Properties predicted by machine learning for possibly hypothetical materials (not first-principles results).

CaUMo4O16 (Pc); ML-HSE; estimated electronic band gap 3.7 eV
KAs(NO₃)H₃ (Pbca, orthorhombic); ML-HSE; estimated electronic band gap 5.7 eV
C₂₄H₂₀Sr₂N₈S₁₆ (P-1, triclinic); ML-HSE06+D3; estimated electronic band gap 2.3 eV
MgZnTe2 (I-42d); ML-HSE; estimated electronic band gap 2.8 eV
LuAu3O6 (C2/m); ML-HSE; estimated electronic band gap 2.6 eV
Ba₃Ge₂S₂ (P2/c, monoclinic); ML-GW (G0W0 from r2SCAN); estimated electronic band gap 1.3 eV
BiCu₄Al₇O₁₆ (P2/m, monoclinic); ML-HSE; estimated electronic band gap 2.7 eV
Li₂HgZrF₈ (I-4, tetragonal); ML-HSE; estimated electronic band gap 6.0 eV
MnCu₄SiO₈ (P2/m, monoclinic); ML-HSE; estimated electronic band gap 1.9 eV
NaTl₃BaGe₆O₁₂ (R-3, rhombohedral); ML-HSE; estimated electronic band gap 3.0 eV
BeP2O6 (P-31m); ML-HSE; estimated electronic band gap 7.6 eV
AgInGeSe4 (I-4); ML-G0W0 with spin-orbit coupling; estimated electronic band gap 2.0 eV
La2Ru3Ga5 (P4/mbm); ML-HSE; estimated electronic band gap 0.0 eV
Cu4HfSe4 (I-42m); ML-HSE; estimated electronic band gap 2.3 eV
K₃Si₃N₅ (P2₁, monoclinic); ML-HSE; estimated electronic band gap 4.0 eV
Li₂HgSiSe₄ (Pc, monoclinic); ML-HSE; estimated electronic band gap 2.7 eV